Machine-learning estimates, not calculations

{"compound": "YIr₂(111) on Ti₃InN(111)", "method": "ML-estimated r2SCAN+rVV10", "work per unit area to separate the interface into two free surfaces [J/m²]": 3.83}
{"compound": "Ru₂B₃(101̄0) on GaSb(110)", "method": "ML-estimated r2SCAN+rVV10", "remark": "this method failed a lab check: work of separation", "work per unit area to separate the interface into two free surfaces [J/m²]": 1.84}
{"compound": "rhombohedral Ga₂O₃(011̄2) on Sr₃V₂O₈(0001)", "method": "ML-estimated r2SCAN+rVV10", "work per unit area to separate the interface into two free surfaces [J/m²]": 1.15}
{"compound": "Ni₅Ge₃(100) on YCuS₂(100)", "method": "ML-estimated r2SCAN+rVV10", "remark": "this method failed a lab check: work of separation", "work per unit area to separate the interface into two free surfaces [J/m²]": 1.27}
{"compound": "AgMg(110)/LiTaO₃(101̄0) (lithium niobate structure) interface", "method": "ML-estimated r2SCAN+rVV10", "remark": "this method failed a lab check: a work of adhesion's change between two substrates", "reversible work per unit area to separate the interface into two free surfaces [J/m²]": 0.94}
{"compound": "Pd₃S(110) on Rh₂O₃(100)", "method": "ML-estimated r2SCAN+rVV10", "remark": "this method failed a lab check: work of separation", "work per unit area to separate the interface into two free surfaces [J/m²]": 1.87}
{"compound": "Im-3m Mo(111) on Pm-3m CoAl(110)", "method": "ML-estimated r2SCAN+rVV10", "work per unit area to separate the interface into two free surfaces [J/m²]": 4.2}
{"compound": "NbGe₂(101̄0) on Zr₅Te₄(100)", "method": "ML-estimated r2SCAN+rVV10", "work per unit area to separate the interface into two free surfaces [J/m²]": 1.15}
{"compound": "Ag₂F(101̄0) on Ag₂BaS₂(101̄1)", "method": "ML-estimated r2SCAN+rVV10", "remark": "this method failed a lab check: work of separation", "work per unit area to separate the interface into two free surfaces [J/m²]": 1.03}
{"compound": "Rh₂P(110) on Ti₅Si₃(101̄1)", "method": "ML-estimated r2SCAN+rVV10", "work per unit area to separate the interface into two free surfaces [J/m²]": 3.87}
{"compound": "P63/mmc Ti3Al(0001) on R-3m Al4C3(0001)", "method": "ML-estimated r2SCAN+rVV10", "remark": "this method failed a lab check: work of separation", "work per unit area to separate the interface into two free surfaces [J/m²]": 2.14}
{"compound": "Mo(111) on WP₂(111)", "method": "ML-estimated r2SCAN+rVV10", "work per unit area to separate the interface into two free surfaces [J/m²]": 4.04}